| Crystal | Space group | Case | Functional | Migration energy [eV] |
|---|---|---|---|---|
| URb2O4 | I4/mmm | V_Rb migration, ion charge: 1, path: the easiest | ML-r2SCAN on a learned potential's paths | 0.92 |
| Co3Ti | Pm-3m | V_Co migration, path: the easiest | ML-r2SCAN on a learned potential's paths | 1.08 |